Rough figures, taken from calculations and perturbed at random

Formula, Space group, System, Method, Remark, Result
rutile titanium dioxide, -, V_{O}-Ga_{Ti} pair, approximate HSE06, sensitive to the host's soft mode, association energy (positive = bound) for Ga_{Ti}⁻¹ + V_{O}⁺¹ → (Ga_{Ti}-V_{O})⁰ 0.22 eV
ZrO2, P21/c, "Ar migration by the interstitial mechanism, monoclinic, charge 0", approximate HSE06, -, E_mig within the (1 0 0) plane 2.34 eV
4H-silicon carbide, -, N_{C}-C_{Si} pair, approximate HSE06, -, association energy (positive = bound) for EF = Ev + Eg/2 0.29 eV
bixbyite In2O3, Ia-3, interstitial O, approximate HSE06, -, (+2/+1) charge transition level above the VBM 0.46 eV
InGaZnO4 (IGZO), P2/m, "Si_{Ga}-N_{O} pair, ordered alloy phase", approximate HSE06, -, (+1/0) charge transition level above the VBM 1.53 eV
monoclinic hafnium oxide, P21/c, Ta_{Hf}-Si_{Hf} pair, approximate HSE06, some electrons of Si_Hf–Ta_Hf(-2) may be the host's own; some electrons of Si_Hf–Ta_Hf(-3) may be the host's own, (−2/−3) charge transition level above the VBM 4.92 eV
α-alumina, -, H_{i}-Ge_{Al} pair, approximate HSE06, -, (−1/−2) charge transition level above the VBM 6.03 eV
zinc-blende ZnTe, F-43m, "diffusion of interstitial N, charge state -1", approximate r2SCAN, "The final single points moved r2SCAN's barrier by +0.13 eV, so it depends on the k-points, or on which electronic state a run finds", energy barrier for three-dimensional migration 1.16 eV
HfZrO4 (HZO), Pc, "W_{Hf}-La_{Zr} pair, ordered alloy phase", approximate HSE06, the host may rearrange around La_Zr(+2), association energy (positive = bound) for Fermi level at the host's own trapped hole's level 0.09 eV
zinc-blende gallium arsenide, -, Mg_{Ga}-In_{Ga} pair, approximate HSE06, -, association energy (positive = bound) for EF = Ev + Eg/2 -0.38 eV